Properties predicted by machine learning for known or invented materials:

Calculations on Ag1 F5 H4 in I4₁/a with ML-r²SCAN yield an equivalent Debye temperature for the first phonon frequency moment of 1422 K.
With ML-r²SCAN, we obtain for inverse spinel cadmium thioindate in Imma an equivalent Debye temperature for the first phonon frequency moment of 347 K.
Calculations on the Fe-Zn compound Fe₁₃Zn₃ in Pm3̄m with ML-r²SCAN yield an equivalent Debye temperature for the first phonon frequency moment of 386 K.
Calculations on the aluminum chromium oxide AlCrO₃ in C2/c with ML-r2SCAN+U yield an equivalent Debye temperature for the first phonon frequency moment of 895 K.